Estimates for ideal, clean interfaces

R-3c GaF3 (0001) covered by Fm-3m Ag (111) by ML-estimated r²SCAN+rVV10 (remark: this method failed a lab check: work of separation) => interfacial work of separation 0.46 J/m^2
I-42d CuInTe2(110) on R-3m RbTmS2(10-14) by ML-estimated r²SCAN+rVV10 => interfacial work of separation 0.49 J/m^2
Pm-3n Nb3Au(110) on C2/c LiTa3O8(110) by ML-estimated r²SCAN+rVV10 (remark: this method failed a lab check: work of separation) => interfacial work of separation 2.41 J/m^2
P63/mmc BN (0001) covered by F-43m GaSb (111)A by ML-estimated r²SCAN+rVV10 => interfacial work of separation 0.31 J/m^2